# Machine-learning estimates for materials that may not exist (not simulated directly)

ML-r2SCAN+rVV10 gives the Ta2C(0001)/RuAs2(101) interface, lattice match 2 (remark: this method failed a lab check) an ideal work of separation of 4.5 J m⁻².
ML-r2SCAN+rVV10 with HSE06 band edges gives a Co_Zn center in cubic mercury zinc sulfide (Hg3ZnS4) (P-43m, #215) (remark: further charges may be stable) a (0/+) CTL above the VBM of 0.3 eV.
ML-r2SCAN gives a dilute Ge solute in Ba (P6/mmm) a solution energy relative to the elemental solute of -0.8 eV.
ML-r2SCAN gives monoclinic Rb3BS3 (P2_1/m, #11) a shear modulus of 7 GPa.
ML-r2SCAN+U predicts that trigonal molybdenum tungsten oxide (Mo2W3O15) (P312, #149) has an E_f of -2.1 eV per atom.
ML-r2SCAN gives tetragonal Sr-Pd-Fe-Bi compound Sr2PdFeBi (P4/mmm, #123) a predicted energy band gap of 0.0 eV.
ML-r2SCAN predicts that the (10-2) surface of monoclinic copper gold selenide (CuAuSe4) (P2_1/m, #11) has a surface energy γ of 0.3 J m⁻².
ML-r2SCAN predicts that orthorhombic V12Co2NiAu3C6 (Fddd, #70) has an ωp of 2.0 eV.
an ML model of a dielectric-dependent hybrid + spin-orbit coupling gives LaAl0.5Sc0.5O3/K0.5Ag0.5NbO3 on SrTiO3(001) (remark: this method failed a lab check) a VBO (first layer relative to the second layer) of -0.6 eV.
ML-r2SCAN gives amorphous TiO2–La2O3–BaO (59.4 mol% TiO2, 21.2 mol% La2O3, 19.4 mol% BaO) (remark: a learned potential made the glass) a static dielectric constant of 21.
ML-r2SCAN+rVV10 with HSE06 band edges gives single-layer Sb2Te3 supported on AuAl2(111) (remark: this method failed a lab check) an n-type SBH of -0.4 eV.
ML-r2SCAN with HSE06's shift predicts that amorphous Hf0.52Si0.27Zr0.21O1.15N0.57 (remark: a learned potential made the glass; this method failed a lab check) has a predicted Tauc bandgap Eg of 3.7 eV.
ML-r2SCAN+rVV10 gives tetragonal vanadium(V) chloride (I4/m, #87) a hole mass of 3.1 m_0.
ML-DD-r2SCANH with spin-orbit coupling gives Sn3GeSe8 (P-3m1) a predicted energy band gap of 0.9 eV.
ML-r2SCAN predicts that monoclinic Pt-Cu-Ga compound PtCu2Ga2 (C2/m, #12) has an ωp of 6.7 eV.
ML-r2SCAN with HSE06 band edges predicts that B on Si's site in Ge3SiO8 (P3221) (remark: further charges may be stable) has a (-/0) CTL above the VBM of 2.5 eV.